an ML model of a dielectric-dependent hybrid with spin–orbit coupling gives the CaSnO3/LaScO3 interface on PrScO3(001) (remark: this method failed a lab check) an electron barrier from the first layer into the second of 2.32 eV. an ML model of a dielectric-dependent hybrid with spin–orbit coupling predicts that the β-Al0.25In0.25Ga1.5O3/β-Al0.75In0.5Ga0.75O3 interface on β-Al1.25Ga0.75O3(010) (remark: this method failed a lab check) has an electron barrier from the first layer into the second of -0.08 eV. an ML model of a dielectric-dependent hybrid with spin–orbit coupling predicts that the β-(In0.125Ga0.875)2O3/β-(Al0.75In0.25)2O3 interface on β-Al0.5In0.5GaO3(−201) (remark: this method failed a lab check) has an electron barrier from the first layer into the second of 1.03 eV. an ML model of a dielectric-dependent hybrid with spin–orbit coupling predicts that the Sr0.5Ca0.5TiO3/AgTa0.75Nb0.25O3 interface on SrTiO3(001) (remark: this method failed a lab check) has an electron barrier from the first layer into the second of -0.27 eV.